Approximate values from a learned model for real and hypothetical materials

| Crystal | Theory | Remark | ΔV_T [V] |
|---|---|---|---|
| amorphous SiO2/HfO2 gate stack with 50% Bi–50% Ra oxide dipole layer | ML-DFT-r2SCAN | a learned potential made the glass; this method failed a lab check; the HfO2 is largely crystalline | -1.177 |